We used a machine-learned model to estimate what the named method would give for every value below; these are not calculations or measurements. Some random noise has been added.

The ML-r²SCAN+rVV10 data give the impurity-modified work of separation for the Tl(0001)/Ti-terminated Ti2AlN(0001) interface after the addition of 3.0e14 atoms/cm² of S (remark: this method has passed no lab check, and failed one on pairs that react) as 1.5 J/m².
In ML-r²SCAN, the interfacial work of separation associated with In(101)/tungsten carbide-structured TaN(10-10) with N at an areal density of 6.5 nm^-2 between film and substrate (remark: not checked against measurements) is about 0.6 J/m².
When Ir (fcc) on Ge(001) with Se on a host lattice site at the interface (remark: an idealized interface) is treated with ML-r²SCAN, the interfacial segregation energy is -1.79 eV.
Next is the F<sub>Se</sub>-Ni<sub>W</sub> associate in 2H-WSe<sub>2</sub>, where ML-HSE06 puts the complex binding energy for neutral pair from neutral constituents (energy released on pairing) at 2.2 eV.
